Rough figures, taken from calculations and perturbed at random

Q: What does approximate HSE06 give for a Nb dopant on a Hf site paired with a N dopant on an O site (Nb(Hf)–N(O)) in monoclinic hafnium oxide in P2_1/c?
A: The E_bind (neutral defects, energy released on pairing) is 2.9 eV.